# Values estimated by a neural network (not first-principles results)

formula  space group  method  smallest intraband plasma frequency [eV]
Hf9Mo4Co  C2, monoclinic  ML-r2SCAN  1.65
LaPtAg2  I4/mmm  ML-r2SCAN  3.71
CaNi4AsP2  P4/mmm, tetragonal  ML-r2SCAN  4.04
La6Nd2SnTe5P2S3  P3m1, trigonal  ML-r2SCAN+rVV10  0.58
Ba2CuGa  Amm2, orthorhombic  ML-r2SCAN  1.67
Rh6GaIn  P4/mmm  ML-r2SCAN  4.64
Zr4CTe5  C2/m, monoclinic  ML-r2SCAN  1.47
Hf3Pd2Au2As4  P63mc  ML-r2SCAN  1.38